Values estimated by a neural network.

BiOI monolayer contacted by In (101) by ML-r2SCAN+rVV10 with HSE06 band edges (remark: this method failed a lab check) → n-SBH -0.4 eV
amorphous Si85La11Al4 oxynitride with 31% N by an ML model of a learned potential → mass density (ρ) 3.1 g/cc
A15 tungsten, dilute-limit Ag incorporation by ML-r2SCAN → solution energy referenced to the solute's elemental chemical potential 2.4 eV
orthorhombic Ba₃Mn₂Nb (Pnma, no. 62) by ML-r2SCAN → ħω_p 1.3 eV